Estimated by a model fitted to DFT

We ran surrogate r2SCAN+rVV10 on AgMg(110) on HfO2(001) (baddeleyite structure) (remark: this method failed a lab check: a work of adhesion's change between two substrates) and found that its work of separation is 1.19 J/m².
We ran surrogate r2SCAN+rVV10 on Cr(110) on Si-ended Mo5Si3(110) (W5Si3 structure) (remark: this method has passed no lab check, and failed one on pairs that react) and found that its work of separation is 3.86 J/m².
We ran surrogate r2SCAN+rVV10 on cubic ErNiSb(110) on cubic CdTe(110) and found that its work of separation is 1.45 J/m².
When hexagonal Sc₅Ge₃(10-10) on hexagonal LaCu₂(10-11) is calculated with surrogate r2SCAN+rVV10, the work of separation is 2.28 J/m².
We ran surrogate r2SCAN+rVV10 on I4/mmm Y2BiO2(101) on P42/mnm MoO2(100) and found that its work of separation is 1.52 J/m².
We ran surrogate r2SCAN+rVV10 on orthorhombic SrCaGe(001) on orthorhombic Si₂N₂O(100) and found that its work of separation is 2.61 J/m².
We ran surrogate r2SCAN+rVV10 on cubic MgS(100) on rhombohedral GaF₃(11-20) and found that its work of separation is 0.68 J/m².
We ran surrogate r2SCAN+rVV10 on Fm-3m Ag(110) on Pm-3m ScAl3(110) and found that its work of separation is 2.84 J/m².